Machine-learning estimates, not calculations

crystal; theory; remark; result
R-3m BaSiF6(11-20) on R-3m Sb2Te2Se(0001); estimated r²SCAN+rVV10; -; work of interfacial separation 0.19 J m⁻²
Rh(111) on SiC(11−20) (4H structure); estimated r²SCAN+rVV10; this method failed its lab check; work of separation (WoS) 3.84 J m⁻²
R3m MoS2(0001) on Pmc21 AlInN2(110) [wurtzite (10-10)]; estimated r²SCAN+rVV10; -; work of interfacial separation 0.65 J m⁻²
tetragonal CoPt(100) deposited on orthorhombic GdAlO3(001); estimated r²SCAN+rVV10; this method failed a lab check: work of separation; work of interfacial separation 2.22 J m⁻²
cubic AgCl(110) deposited on tetragonal PbTiO3(100); estimated r²SCAN+rVV10; -; work of interfacial separation 0.9 J m⁻²
hexagonal Pm(0001) deposited on orthorhombic Nb2B3(010); estimated r²SCAN+rVV10; -; work of interfacial separation 3.1 J m⁻²
I4/mmm Ca4P2O(001) on P3121 B2O3(01-11); estimated r²SCAN+rVV10; -; work of interfacial separation 0.81 J m⁻²
Rh(111) on N-terminated Ta2N(−12−11) (ε-Fe2N type); estimated r²SCAN+rVV10; this method has passed no lab check, and failed one on pairs that react; work of separation (WoS) 4.45 J m⁻²